ML estimates for materials that may not exist (not first-principles results)

ML-r2SCAN predicts that KAgP2O6 (P21/c) has a conduction-band effective mass of 0.58 m_0.
ML-r2SCAN gives MnCuPo2 (P4/nmm) a ħω_p of 3.32 eV.
ML-r2SCAN gives the neutral Pd vacancy in PdSe (P42/mmc) (palladium chemical potential at its upper limit) a formation energy of 1.86 eV.
ML-r2SCAN predicts that Ba24SnNb15O64 (R3m) has a ΔH_f of -3.13 eV per atom.
ML-r²SCAN+rVV10 predicts that a-La2O3-Bi2O3 (46 mol% Bi2O3, balance La2O3) (remark: a learned potential made the glass) has a Young's modulus (Y) of 53 GPa.
ML-r²SCAN+rVV10 gives BeAl3Ag5S8 (P3) (for T = 300 K) an isotopically pure lattice thermal conductivity of 0.68 W/(m·K).
ML-r²SCAN+rVV10 predicts that a-Sc2O3-SrO-Al2O3 (molar ratio 36.4:48.5:15.2) (remark: a learned potential made the glass) has a formation energy per atom (E_form) of -3.49 eV per atom.
ML-r²SCAN+rVV10 predicts that ordered RbMgAlAs0.5P1.5 (P21) has a bulk elastic modulus of 39.9 GPa.
ML-HSE06 predicts that the O vacancy in KY2PaO6 (P-3m1) (remark: further charges may be stable) has a donor level (+/0) above E_v of 4.09 eV.
ML-r2SCAN predicts that Ti2CoB2 (P4/mbm) has a shear modulus of 179 GPa.
ML-HSE06 + spin-orbit coupling gives a Si1−xGex (x = 0.40625)/In0.125Al0.875As0.0625P0.9375 heterostructure on a (001) GaAs substrate (remark: this method failed a lab check) an E_c(In0.125Al0.875As0.0625P0.9375) - E_c(Si0.59375Ge0.40625) of 0.05 eV.
ML-r²SCAN+U gives LiCa2PuO6 (P21/c) a bulk elastic modulus of 89 GPa.
ML-r²SCAN+rVV10 predicts that AgPrTeSe (R3m) has a bulk elastic modulus of 51.5 GPa.
an ML model of the study of a defect (r²SCAN+rVV10, against HSE06's band edges, with one trapped carrier's self-interaction removed) gives P incorporated on the Te sublattice in ordered Mg0.25Cd0.75Te (P-43m) (remark: further charges may be stable) a defect formation energy (DFE) with E_F at the center of the band gap, under defect-favoring growth conditions of 0.60 eV.
ML-HSE06 gives Sr4PtAg (C2/c) a predicted bandgap of 0.00 eV.
ML-r2SCAN gives ordered Ba0.5Sr0.5Sn3 (R-3m) a shear modulus of 17.3 GPa.